Estimated by a model fitted to DFT

| Crystal | Method | Remark | Work per unit area to separate the interface into two free surfaces [J/m^2] |
|---|---|---|---|
| cubic NaCl(110) with a cubic InSb(110) overlayer | ML-predicted r²SCAN+rVV10 | - | 0.21 |
| orthorhombic NbB(111) with a FeB-type ZrGe(001) overlayer | ML-predicted r²SCAN+rVV10 | - | 3.13 |
| α-SeO₂(100) with a tetragonal TaO₂(100) overlayer | ML-predicted r²SCAN+rVV10 | this method failed a lab check: work of separation | 1.03 |
| Fm-3m ScSe(100) on R-3m PtCoO2(01-12) | ML-predicted r²SCAN+rVV10 | - | 2.58 |